Rough figures, taken from calculations and perturbed at random

We ran approximate HSE06 on the nearest-neighbour configuration of Hf at a site normally held by Zr and the Ca-on-Zr substitution in baddeleyite (ZrO2) and found that its binding energy with the Fermi level at the conduction band's bottom is -0.5 eV.
When substitutional P on the Si sublattice paired with a N_i interstitial in 4H-SiC is calculated with approximate HSE06 (remark: N_i can rearrange into a lower defect), the fixed-charge binding energy for P_Si(+1) + N_i(-1) → P_Si–N_i(0) is 1.08 eV.
We ran approximate HSE06 on the Ga vacancy and B on the Ga sublattice on neighbouring sites in wurtzite GaN (space group P63mc) (remark: B_Ga–v_Ga can rearrange into a lower defect) and found that its complex binding energy, B_Ga(0) + v_Ga(-2) → B_Ga–v_Ga(-2) is 0.33 eV.
When the Sc_Hf-Li_i pair in monoclinic HfO2 is calculated with approximate HSE06, the binding energy for all-neutral constituents is 5.29 eV.
When a complex of substitutional Ga on the Hf site and N substituting for O at nearest-neighbour separation in Hf0.5Zr0.5O2 in hafnia's polar orthorhombic form, with Hf and Zr in alternate (001) planes is calculated with approximate HSE06, the binding energy, neutral complex from neutral partners is 1.68 eV.